{"compound": "SbO(AsO₄)", "space_group": "No. 19", "system": "molybdenum on the antimony site (Mo_Sb)", "method": "ML-HSE06", "remark": "further charges may be stable", "donor level (+1/0) above E_v [eV]": 2.70}
{"compound": "Rb₂AmTe₃O₁₂", "space_group": "No. 166", "system": "americium interstitial (Amᵢ)", "method": "ML-r2SCAN with HSE06 band edges", "remark": "further charges may be stable", "donor level (+1/0) above E_v [eV]": 2.66}
{"compound": "Ba₄GeP₄", "space_group": "No. 218", "system": "germanium-on-barium antisite (Ge_Ba)", "method": "ML-HSE06", "remark": "further charges may be stable", "donor level (+1/0) above E_v [eV]": 0.40}
{"compound": "Si₁₂H₁₂CdCl₂N₂O₂", "space_group": "No. 2", "system": "vacancy on the nitrogen sublattice (V_N)", "method": "ML-r2SCAN+rVV10 with HSE06 band edges", "remark": "further charges may be stable", "donor level (+1/0) above E_v [eV]": 1.17}
{"compound": "RaGaSnH", "space_group": "P3m1", "system": "Sn vacancy", "method": "ML-HSE06", "remark": "further charges may be stable", "donor level (+1/0) above E_v [eV]": 0.19}
{"compound": "AgInO₂", "space_group": "No. 166", "system": "interstitial hydrogen (Hᵢ)", "method": "ML-DD-RSH-CAM", "remark": "further charges may be stable", "donor level (+1/0) above E_v [eV]": 2.25}
{"compound": "Sr₂InNbO₆", "space_group": "No. 225", "system": "niobium-on-indium antisite (Nb_In)", "method": "ML-r2SCAN with HSE06 band edges", "remark": "further charges may be stable", "donor level (+1/0) above E_v [eV]": 4.19}
{"compound": "AlTiSe₃", "space_group": "No. 19", "system": "bromine on the selenium site (Br_Se)", "method": "ML-HSE06", "remark": "further charges may be stable", "donor level (+1/0) above E_v [eV]": 1.05}
{"compound": "Ba(SCN)₂", "space_group": "No. 15", "system": "sulfur interstitial (Sᵢ)", "method": "ML-r2SCAN with HSE06 band edges", "remark": "further charges may be stable", "donor level (+1/0) above E_v [eV]": 0.53}
{"compound": "Sr₆Y₂Ga₄O₁₅", "space_group": "No. 5", "system": "manganese on the gallium site (Mn_Ga)", "method": "ML-r2SCAN with HSE06 band edges", "remark": "further charges may be stable", "donor level (+1/0) above E_v [eV]": 2.60}
{"compound": "Fr5InTe4", "space_group": "P21/m", "system": "Mn on Fr's site", "method": "ML-r2SCAN with HSE06 band edges", "remark": "further charges may be stable", "donor level (+1/0) above E_v [eV]": 1.11}
{"compound": "CsVS₂", "space_group": "No. 15", "system": "sulfur-on-vanadium antisite (S_V)", "method": "ML-HSE06", "remark": "further charges may be stable", "donor level (+1/0) above E_v [eV]": 0.32}
{"compound": "ordered Mg₀.₅Cd₀.₅SnAs₂", "space_group": "No. 82", "system": "interstitial hydrogen (Hᵢ)", "method": "ML-r2SCAN+rVV10 with HSE06 band edges", "remark": "further charges may be stable", "donor level (+1/0) above E_v [eV]": 0.80}
{"compound": "Ba3GaF9", "space_group": "Pnma", "system": "interstitial F", "method": "ML-HSE06", "remark": "further charges may be stable", "donor level (+1/0) above E_v [eV]": 0.72}
{"compound": "GaN", "space_group": "No. 186", "system": "tin on the gallium site (Sn_Ga)", "method": "ML-HSE06", "remark": "further charges may be stable", "donor level (+1/0) above E_v [eV]": 3.20}
{"compound": "Ba₃B₂S₆", "space_group": "No. 15", "system": "vacancy on the sulfur sublattice (V_S)", "method": "ML-HSE06", "remark": "further charges may be stable", "donor level (+1/0) above E_v [eV]": 1.94}